Properties predicted by machine learning for real and hypothetical materials (not first-principles results).

* Si(111) covered by PdIn: ML-r2SCAN with HSE06 band edges (remark: this method failed a lab check) Schottky barrier Φ_n 0.7 eV